Surrogate-model predictions

tantalum carbide (100) (Fm-3m) on top of dititanium nitride (210) (P4_2/mnm); ML-r²SCAN+rVV10; ideal work of separation: 3.35 J/m2
platinum digermanide (110) (Pnnm) on top of neodymium oxybromide (001) (P4/nmm); ML-r²SCAN+rVV10 (remark: this method failed a lab check: work of separation); ideal work of separation: 0.26 J/m2
titanium disilicide (010) (Cmcm) on top of molybdenum dioxide (001) (P4_2/mnm); ML-r²SCAN+rVV10; ideal work of separation: 3.46 J/m2
Pd(001) on B2O3(01−11) (trigonal boria structure); ML-r²SCAN+rVV10 (remark: this method failed a lab check: a work of adhesion's change between two substrates); ideal work of separation: 0.5 J/m2
tantalum triselenide (10-2) (P2_1/m) on top of cadmium tin phosphide (110) (I-42d); ML-r²SCAN+rVV10 (remark: this method failed a lab check: work of separation); ideal work of separation: 0.49 J/m2
bismuth iridate (100) (Fd-3m) on top of barium hydride iodide (001) (P4/nmm); ML-r²SCAN+rVV10 (remark: this method failed a lab check: work of separation); ideal work of separation: 0.26 J/m2
neodymium metaborate (10-1) (C2/c) on top of copper niobium sulfide (100) (P-43m); ML-r²SCAN+rVV10; ideal work of separation: 0.62 J/m2
iridium(100) (Fm-3m) on top of LaZn(110) (Pm-3m); ML-r²SCAN+rVV10; ideal work of separation: 4.55 J/m2